Crystal, Symmetry, System, Functional, Remark, Charge-state transition level (+/0) referenced to the VBM [eV]
MgAl2GeN4, "I-42m, No. 121", V_N center, ML-DFT-HSE06, further charges may be stable, 3.66
NaMgF3, P63/mmc, F vacancy, ML-DFT-HSE06, further charges may be stable, 7.39
Pr5Si2O8(SeO3)3F, "P-1, No. 2", Cl_O center, ML-r2SCAN with HSE06 band edges, further charges may be stable; 4f levels left out, 2.51
Rb2AgNbS4, "Fddd, No. 70", Ge_Ag center, ML-r2SCAN+rVV10 with HSE06 band edges, further charges may be stable, 1.70